At the ML-r2SCAN+rVV10 level, amorphous Si29Sn8Te63 (remark: a learned potential made the glass) shows a formation energy relative to the pure elements of 0.0 eV/atom. At the ML-r2SCAN+rVV10 level, amorphous La43Al30Sn19Hf8 oxide (remark: a learned potential made the glass) shows a formation energy relative to the pure elements of -3.2 eV/atom.